These calculated values have been blurred a little, so none is exact.

The approximate DFT (r2SCAN) data give the shift in band alignment of Si$_{0.5}$Ge$_{0.5}$ with respect to germanium for tin replacing germanium or silicon at the interface of Si$_{0.5}$Ge$_{0.5}$ grown on (001)-oriented germanium (0.78×10¹⁴/cm²) (remark: the alloy is an ordered stand-in) as -0.01 eV.
Estimated pairing energy (Ga$_{Mg}$[+1] + V$_{Mg}$[−1] -> (Ga$_{Mg}$-V$_{Mg}$)[0], positive if bound) for the Ga-vacancy pair (Ga$_{Mg}$–V$_{Mg}$) in magnesium oxide (Fm$\bar{3}$m) (approximate DFT (r2SCAN)): -0.03 eV.
For the S-Te pair (S$_{As}$–Te$_{As}$) in ZB gallium arsenide, the approximate hybrid DFT (HSE06) pairing energy (S$_{As}$[+1] + Te$_{As}$[+1] -> (S$_{As}$-Te$_{As}$)[+2], positive if bound) is -0.5 eV.
Method: approximate hybrid DFT (HSE06); property: pairing energy (neutral pair from neutral constituents, positive if bound); structure: Hf on Al's site next to a vacancy of N in wurtzite AlN (P63mc); value: 2.61 eV.
Modelling the vacancy-vacancy pair (V$_{In}$–V$_{O}$) in IGZO (P2/m, ordered arrangement of the alloy atoms) with approximate hybrid DFT (HSE06), one finds that the E$_{c}$ − ε(0/−1) is about 1.74 eV.
The approximate hybrid DFT (HSE06) E$_{c}$ − ε(0/−1) for the Zn-Zn pair (Zn$_{Sn}$–Zn$_{Sn}$) in rutile tin dioxide (remark: the host may rearrange around Zn_Sn–Zn_Sn(0); the host may rearrange around Zn_Sn–Zn_Sn(-1)) is about 1.55 eV.
